Estimates, from a fitted model

Columns: ML-estimated band gap [electronvolts]; ML-estimated volume per atom [Å³ per atom]; ML-estimated melting temperature [K]; ML-estimated thermal conductivity [W/(m K)]
Tl1.94K0.06Se, 0.64 30.8 755 0.70
CrOI0.8Cl0.2, 1.57 19.60 1358 4.21
In0.81La0.19As, 0.36 26.3 1251 2.03
TaBrO, 1.52 18.82 1496 6.9
K2As5Rh3O18, 2.32 13.90 1291 3.40
K0.99Tl0.01SbSe2, 1.43 31.0 836 0.88
YTaO2N, 1.69 12.24 2441 12.1
Zn0.09Hg0.91Te, 0.15 33.1 908 0.98
P21 Cu4KPO4, 2.95 14.01 1076 0.92
Pr2SI2O11, 4.44 15.05 1182 1.10
Rb4Eu2TaAgS8, 1.70 27.9 1286 0.94
P21/c LaSClO4, 7.07 15.42 1144 2.57
Ce0.9La0.1CuSe2, 1.48 22.7 1520 1.13
Cs3Y(AsS4)2, 2.39 30.9 993 0.78
Cu1.7Ag0.3ZnSnS4, 1.48 20.4 1236 2.47
Zn2KGaTe4, 1.56 30.6 1065 1.15
Sr0.58S0.7In0.42P0.3, 2.08 25.9 1465 1.41
Hf0.05Se2Zr0.95, 1.10 25.1 1614 5.1
Ru0.88Co0.12O2, 0.50 10.33 1612 12.3
Ga4Bi3Te10, 0.52 31.4 868 0.79
LiCuF3, 3.69 10.24 962 2.55
Cr2Ge3Pb3O12, 2.62 13.28 1579 2.06
Sb2O2.6S0.4, 2.83 17.63 883 1.84
CuMg2(PO4)2, 3.30 11.28 1465 3.83